These notes report only estimates from a machine-learned model of what the named methods would give, not calculations or measurements. Some random noise has been added.

With exchange and correlation described by ML-estimated HSE06, the pair stabilization energy (energy saved by combining two neutral defects into a neutral complex) for the first-neighbour pair formed by one Y atom in place of a host Si atom and La on the Ge sublattice in SiGe (F-43m) is about 2.19 eV.
Density functional theory with ML-estimated HSE06 puts the defect-pair binding energy for SiGe, ordered as zinc blende (the real alloy is random) containing one vanadium atom in an interstitial position and Cu occupying one Ge site as nearest neighbours (remark: all defects neutral) at 2.6 eV.
If you need the segregation energy per dopant atom for substitutional B on the Si site at the interface between Mg and SiGe(110) (remark: an idealized interface), ML-estimated r2SCAN gives about -0.6 eV.
As for the nearest-neighbour configuration of F at a site normally held by O and one Mo atom in an interstitial position in CeO2, the association energy (energy released on pairing, with all species neutral) with ML-estimated HSE06 comes out at 0.3 eV.
For a system consisting of the TiN(001)/NbB(010) (CrB structure) junction incorporating 7.2 N atoms per square nanometre (remark: not checked against measurements), the ML-estimated r2SCAN relaxed separation energy per unit area is 0.83 J/m2.
Note that the ML-estimated r2SCAN+rVV10 relaxed separation energy per unit area for the interface between Ru(0001) and Zr-ended aluminium diboride-type ZrB2(0001) containing a sheet density of 1.4e15 B atoms per cm² (remark: this method has passed no lab check, and failed one on pairs that react) is 5.7 J/m².
Turning to Ag(111) bonded to Ti-ended 211 MAX-type Ti2AlC(0001) with O at a dose of 9.3e14 cm^-2 in between (remark: this method has passed no lab check, and failed one on pairs that react), the ML-estimated r2SCAN+rVV10 work of separation (relaxed, with the impurity staying on whichever surface gives the lower energy) amounts to 1.03 J/m².
According to ML-estimated HSE06, the binding energy (neutral pair relative to its separate neutral parts, positive if bound) for a single W atom replacing Mo immediately neighbouring the Re_Mo substitutional defect in bulk 2H-MoS2 equals 0.32 eV.
In this work, the relaxed work of separation (impurity left on the energetically preferred surface) for the RuAl(110)-on-YOF(0001) (rhombohedral oxyfluoride structure) interface carrying O at an areal density of 5.0 nm^-2 (remark: this method failed a lab check: a work of adhesion's change between two substrates) at the ML-estimated r2SCAN+rVV10 level is 0.6 J/m2.
